| compound | symmetry | system | functional | remark | result |
|---|---|---|---|---|---|
| amorphous La48Si48Ti4 oxynitride with 40% N | - | - | ML-r2SCAN meta-GGA | a learned potential made the glass | estimated band gap including tail states 2.82 eV |
| Zr2Ti3Co2 (100) surface | C2/m | - | an ML model of the study of adsorption in HSE06 (starting from r2SCAN's structures) | - | HSE06 adsorption energy of CO -3.19 eV |
| AlRe2Ag12Au | R-3m | - | ML-r2SCAN meta-GGA | - | ΔHf 0.15 eV per atom |
| Gd2Y2Hf3O12 | C2 | - | ML-r2SCAN meta-GGA | - | ion-clamped dielectric constant (r²SCAN) 4.16 |
| Bi(01-12)/1L-α-In2Se3 (octahedral In down) contact | - | - | ML-r2SCAN+rVV10 with HSE06 band edges | this method failed a lab check | Ec − EF at the interface -0.43 eV |
| Rb2CeCl6 | P-3m1 | - | ML-r2SCAN and r2SCAN+rVV10 | - | low-frequency dielectric constant 7.8 |
| CeSnAsAl | R-3m | - | ML-HSE06 hybrid DFT | - | estimated bandgap energy 0.06 eV |
| Sn2Np2Te7 | Imm2 | - | ML-HSE06 hybrid DFT | - | estimated bandgap energy 0.00 eV |
| TiTl4Si3O10 (001) surface | P-1 | - | ML-r2SCAN+rVV10 | - | ionization potential 5.65 eV |
| AlNi4O5 | C2/m | (10-1) surface | ML-r2SCAN+U | - | surface energy σ 1.10 J/m2 |
| AgCu2PuF8 | P-1 | - | ML-r2SCAN+U+rVV10 | - | estimated bandgap energy 0.00 eV |
| NiSb in contact with a-Al2O3 | - | - | ML-r2SCAN meta-GGA | a learned potential made the glass; this method failed a lab check | metal gate effective work function 4.77 eV |
| BaMg4Nb2Ga2Au5 | I-42d | - | ML-r2SCAN meta-GGA | - | G 33.1 GPa |
| amorphous SiO2/HfO2 with an oxide layer of 50% Lu and 50% Mg | - | - | ML-r2SCAN meta-GGA | a learned potential made the glass; this method failed a lab check; the HfO2 is largely crystalline | ΔVth -0.292 V |
| La8Ni3Sn2Rh8Au9 | P4/mmm | - | ML-r2SCAN meta-GGA | - | plasma energy 2.90 eV |
| a-Ga3Ge20Si11Te20Se46 (at.%) | - | - | an ML model of a learned potential | - | mass per unit volume 4.21 g/cc |
| Tl9Zn4Pd3N4 (100) surface | Pm-3m | - | ML-RPBE | - | ΔE_N (RPBE) 1.82 eV |
| a-Zr0.48Hf0.45Ba0.07O0.77N0.77 | - | - | ML-r2SCAN meta-GGA | a learned potential made the glass | εs 25.5 |
| cesium bismuth molybdate (CsBiMo2O8) | P2/c | H_i | an ML model of the study of a defect (r2SCAN, against HSE06's band edges) | further charges may be stable | E_form (mid-gap Fermi level, growth conditions favoring the defect) 0.00 eV |
| a-Ge26Se34S40 (at.%) | - | - | ML-r2SCAN with HSE06's shift | a learned potential made the glass; this method failed a lab check | estimated band gap energy by the Tauc method 2.01 eV |
| GaSiF5 | Immm | - | ML-HSE06 hybrid DFT | - | estimated bandgap energy 5.42 eV |
| HfV4In | F-43m | - | ML-r2SCAN meta-GGA | - | G 36.8 GPa |
| CsSmGe2S6 | P21 | - | ML-r2SCAN meta-GGA | 4f levels left out | estimated bandgap energy 2.63 eV |
| crystalline AlTa in contact with a-ZrO2 | - | - | ML-r2SCAN meta-GGA | a learned potential made the glass | unrelaxed interfacial separation energy per unit area 3.08 J/m2 |